# ML estimates

compound & theory & remark & result \\
\hline
Ga$_{13}$Ge$_{28}$Si$_{59}$ glass (at.%) & ML-r2SCAN+D3 & a learned potential made the glass & estimated gap without tail states 1.69 eV \\
Ge$_{35}$Te$_{65}$ glass (at.%) & ML-HSE06 hybrid DFT & a learned potential made the glass & estimated gap without tail states 1.19 eV \\
(SiO$_2$)$_{0.817}$(Sc$_2$O$_3$)$_{0.183}$ glass & ML-HSE06 hybrid DFT & a learned potential made the glass & estimated gap with tail states 5.63 eV \\
(SiO$_2$)$_{0.553}$(Y$_2$O$_3$)$_{0.135}$(TiO$_2$)$_{0.271}$(Ta$_2$O$_5$)$_{0.041}$ glass & ML-HSE06 hybrid DFT & a learned potential made the glass & estimated gap with tail states 4.63 eV \\
Ga$_7$Ge$_6$As$_{15}$Te$_{72}$ glass (at.%) & ML-HSE06 hybrid DFT & a learned potential made the glass & estimated gap without tail states 1.28 eV \\
(GeO$_2$)$_{0.742}$(Ta$_2$O$_5$)$_{0.17}$(Al$_2$O$_3$)$_{0.088}$ glass & ML-r2SCAN meta-GGA & a learned potential made the glass & estimated gap with tail states 3.78 eV \\
amorphous S69La31 oxide & ML-r2SCAN meta-GGA & a learned potential made the glass & estimated gap with tail states 4.16 eV \\
Ga$_{63}$As$_{17}$Se$_8$S$_{12}$ glass (at.%) & ML-HSE06 hybrid DFT & a learned potential made the glass & estimated gap without tail states 1.97 eV \\
Ga$_8$Sb$_{16}$Te$_{60}$Se$_{16}$ glass (at.%) & ML-r2SCAN+D3 & a learned potential made the glass & estimated gap without tail states 0.96 eV \\
(Ga$_2$O$_3$)$_{0.695}$(TiO$_2$)$_{0.305}$ glass & ML-HSE06 hybrid DFT & a learned potential made the glass & estimated gap with tail states 4.27 eV \\
(MgO)$_{0.59}$(La$_2$O$_3$)$_{0.127}$(SiO$_2$)$_{0.254}$(Y$_2$O$_3$)$_{0.029}$ glass & ML-HSE06 hybrid DFT & a learned potential made the glass & estimated gap with tail states 5.18 eV \\
Si$_5$Sb$_{36}$Te$_{16}$S$_{43}$ glass (at.%) & ML-HSE06 hybrid DFT & a learned potential made the glass & estimated gap without tail states 1.95 eV \\
(Al$_2$O$_3$)$_{0.621}$(Y$_2$O$_3$)$_{0.103}$(SiO$_2$)$_{0.138}$(TiO$_2$)$_{0.138}$ glass & ML-HSE06 hybrid DFT & a learned potential made the glass & estimated gap with tail states 4.66 eV \\
(Ta$_2$O$_5$)$_{0.613}$(SiO$_2$)$_{0.387}$ glass & ML-r2SCAN meta-GGA & a learned potential made the glass & estimated gap with tail states 3.75 eV \\
Si$_{0.61}$Al$_{0.3}$Ti$_{0.09}$O$_{1.168}$N$_{0.454}$ glass & ML-r2SCAN meta-GGA & a learned potential made the glass & estimated gap with tail states 2.20 eV \\
amorphous As16Se42Te42 & ML-HSE06 hybrid DFT & a learned potential made the glass & estimated gap without tail states 1.50 eV \\